Machine-learning estimates for possibly hypothetical materials (not simulated directly):

According to ML-r2SCAN, a Nb2AlC/CdS(0001) Schottky contact has an interfacial energy σ of -0.65 J m-2.
According to ML-r2SCAN, a CrB/Cd2SeTe(110) Schottky contact has an interfacial energy σ of 2.20 J m-2.
According to ML-r2SCAN, a Mg2Y/InAs(110) Schottky contact has an interfacial energy σ of -1.39 J m-2.
At the ML-r2SCAN level, a Ru2Si/AlAs(110) Schottky contact shows an interfacial energy σ of 1.03 J m-2.